| Formula | Space group | Method | Result |
|---|---|---|---|
| CrCs2F6Na | #225 | ML-hybrid DFT (HSE06) | optical dielectric constant 2.3 |
| Fr8Cu4SnO10 | P21/m | ML-hybrid DFT (HSE06) | optical dielectric constant 3.6 |
| Cs4KRbSb2 | #187 | ML-DFT (r2SCAN) | electronic contribution to the dielectric constant from r2SCAN 6.3 |
| CaF5In | #160 | ML-DFT (r2SCAN) | optical dielectric constant 2.0 |
| AgCsS | #63 | ML-DFT (r2SCAN) | optical dielectric constant 4.0 |
| La3MnInS7 | P63 | ML-r2SCAN and HSE06 | optical dielectric constant 6.2 |
| As2SeS3 | P-6m2 | ML-hybrid DFT (HSE06) | optical dielectric constant 7.6 |
| Cs4O9Re2 | #15 | ML-r2SCAN0 | optical dielectric constant 2.7 |